At the ML-r2SCAN level, Sr2AgGa intermetallic (R3) shows a spectral reflectance R(λ) at 633 nm of 61.2 %.
At the ML-r2SCAN level, Sc3PtNi2Al3 (P-62m) shows a spectral reflectance R(λ) at 633 nm of 54.8 %.